Surrogate-model predictions

| Compound | Symmetry | System | Functional | Remark | Result |
|---|---|---|---|---|---|
| 4H-SiC | - | carbon interstitial complexed with fluorine incorporated on the carbon sublattice (C_i–F_C) | surrogate hybrid DFT (HSE06) | - | binding energy (positive if they attract) (F_C(+1) + C_i(0) → F_C–C_i(+1)) 4.32 eV |
| monoclinic HfO2 | - | nitrogen interstitial complexed with indium incorporated on the hafnium sublattice (N_i–In_Hf) | ML-estimated hybrid DFT (HSE06) | - | binding energy (positive if they attract) (In_Hf(-1) + N_i(+3) → In_Hf–N_i(+2)) 1.35 eV |
| HfZrO4 | Pc, monoclinic | silicon incorporated on the hafnium sublattice complexed with gallium incorporated on the oxygen sublattice (SiHf–GaO), alloy with ordered site occupancy | surrogate hybrid DFT (HSE06) | - | binding energy (positive if they attract) (Ga_O(+5) + Si_Hf(0) → Ga_O–Si_Hf(+5)) 2.52 eV |
| monoclinic ZrO2 | - | fluorine interstitial complexed with tungsten incorporated on the zirconium sublattice (F_i–W_Zr) | estimated hybrid DFT (HSE06) | shallow levels aren't counted | transition level above valence band (-1/-2) 4.93 eV |
| wurtzite AlN | P63mc | Se on N's site next to interstitial C | ML-hybrid DFT (HSE06) | - | binding energy (positive if they attract) (Se_N(+1) + C_i(+1) → Se_N–C_i(+2)) -0.37 eV |
| hexagonal La2O3 | - | oxygen interstitial complexed with lutetium incorporated on the lanthanum sublattice (O_i–Lu_La) | ML-hybrid DFT (HSE06) | - | binding energy (positive if they attract) (between neutral defects) 0.18 eV |
| bixbyite In2O3 | Ia-3 | Ca on In's site next to O on In's site | surrogate hybrid DFT (HSE06) | - | binding energy (positive if they attract) (Fermi level at the host's own trapped hole's level) 1.04 eV |
| corundum (Al2O3) | - | nickel interstitial complexed with an aluminum vacancy (Ni_i–V_Al) | ML-estimated hybrid DFT (HSE06) | shallow levels aren't counted | transition level above valence band (+3/+2) 0.03 eV |
| quartz (SiO2) | P3221, trigonal | phosphorus incorporated on the silicon sublattice complexed with arsenic incorporated on the oxygen sublattice (PSi–AsO) | ML-hybrid DFT (HSE06) | shallow levels aren't counted | transition level below conduction band (+3/+2) 7.38 eV |
| beta-Si3N4 | P63/m, hexagonal | phosphorus incorporated on the nitrogen sublattice complexed with beryllium incorporated on the silicon sublattice (PN–BeSi) | ML-hybrid DFT (HSE06) | shallow levels aren't counted | transition level above valence band (+1/0) 1.47 eV |
| C | Fd-3m, cubic | substitutional indium impurity complexed with a substitutional germanium impurity (InC–GeC) | ML-hybrid DFT (HSE06) | - | binding energy (positive if they attract) (between neutral defects) -1.05 eV |